# ML estimates for materials that may not exist (not first-principles results)

ML-HSE06 hybrid DFT run on Ta₃ScO₆ [P6₃/mcm] finished: estimated band gap = 1.84 eV
ML-r2SCAN+rVV10 with HSE06 band edges run on monolayer α-In2Se3 (octahedral In down) on IrO2(110) (remark: this method failed a lab check) finished: electron barrier = 0.13 eV
ML-HSE06+SOC run on AlGaSb (Al content 18.75%)/indium phosphide heterojunction on In₀.₂₅Al₀.₇₅Sb(001) (remark: this method failed a lab check) finished: electron barrier from the first layer into the second = -0.50 eV
ML-r2SCAN meta-GGA run on TaNi3 on c-BN(110) finished: interface energy = 3.89 J/m²
ML-r2SCAN meta-GGA run on Mo₂Pa [Fd3̄m] finished: formation energy = 0.03 eV/atom
ML-HSE06 hybrid DFT run on Ni₃BiSe₃ [R3̄] finished: estimated band gap = 0.00 eV
ML-HSE06 hybrid DFT run on Ti₈CN₃ [C2/m] finished: estimated band gap = 0.00 eV
ML-r2SCAN meta-GGA run on Hg8As6ICl6 [P21] finished: mean lattice thermal conductivity with one isotope of each element at 300 K by the Boltzmann equation in r2SCAN = 0.37 W/(m K)